Surrogate-model predictions

Crystal	Functional	Remark	Work of separation [J/m²]
La(111) on LiAlO2(100) (γ-LiAlO2 type)	ML-estimated r2SCAN+rVV10	this method failed a lab check: a work of adhesion's change between two substrates	0.52
MoSi2-type TaNi2(112) on top of cubic ScAs(100)	ML-estimated r2SCAN+rVV10	-	2.53
Rh(001) on InTaO4(−111) (wolframite type)	ML-estimated r2SCAN+rVV10	this method failed a lab check: a work of adhesion's change between two substrates	1.64
hcp Lu(10-11) on top of hexagonal HfB2(10-11)	ML-estimated r2SCAN+rVV10	-	3.34
monoclinic HfTe3(001) on top of rhombohedral Cs2O(10-14)	ML-estimated r2SCAN+rVV10	this method failed a lab check: work of separation	0.55
L10 NbIr(101) on top of hexagonal MoN(11-20)	ML-estimated r2SCAN+rVV10	-	4.19
F-43m CuI(110) on Cmc21 K2S3(110)	ML-estimated r2SCAN+rVV10	-	0.37
rhombohedral GeTe(11-20) on top of pyrochlore Gd2Sn2O7(110)	ML-estimated r2SCAN+rVV10	-	0.54
orthorhombic RbO(011) on top of orthorhombic InI(001)	ML-estimated r2SCAN+rVV10	-	0.26
half-Heusler LiAlGe(110) on top of tetragonal CuInSe2(103)	ML-estimated r2SCAN+rVV10	-	1.2
cubic RuAl(110) on top of rhombohedral NaHF2(11-20)	ML-estimated r2SCAN+rVV10	this method failed a lab check: work of separation	0.49
tetragonal CdZnTe2(112) [zincblende (110)] on top of zinc-blende AlSb(110)	ML-estimated r2SCAN+rVV10	-	1.17
orthorhombic ZrPtGe(001) on top of bcc Ta(110)	ML-estimated r2SCAN+rVV10	-	4.14
orthorhombic CaTiO3(001) on top of CdSb-type ZnAs(010)	ML-estimated r2SCAN+rVV10	-	0.71
tetragonal ZnGeP2(100) on top of orthorhombic AlGaN2(100) [wurtzite (11-20)]	ML-estimated r2SCAN+rVV10	-	1.68
P63/mcm Mn5Ge3(10-10) on F-43m InP(110)	ML-estimated r2SCAN+rVV10	this method failed a lab check: work of separation	1.39
trigonal SrMg2Bi2(10-11) on top of monoclinic AlNbO4(20-1)	ML-estimated r2SCAN+rVV10	-	0.59
Fm-3m Pd(111) on P-6m2 LiPd(0001)	ML-estimated r2SCAN+rVV10	-	3.78
orthorhombic Sc2Se3(001) on top of cubic RbCaF3(110)	ML-estimated r2SCAN+rVV10	-	1.1
P63/mmc AuSn(10-11) on Fm-3m NaBr(100)	ML-estimated r2SCAN+rVV10	this method failed a lab check: work of separation	0.4
P21/c SrNb2O6(010) on P21/m Bi2In4S9(001)	ML-estimated r2SCAN+rVV10	-	0.86
orthorhombic PtO2(010) on top of orthorhombic BaSiO3(001)	ML-estimated r2SCAN+rVV10	-	0.95
trigonal Ag2F(10-10) on top of monoclinic CaGa4O7(100)	ML-estimated r2SCAN+rVV10	this method failed a lab check: work of separation	1.3
tetragonal FePd(001) on top of tetragonal Sr4As2O(001)	ML-estimated r2SCAN+rVV10	this method failed a lab check: work of separation	1.72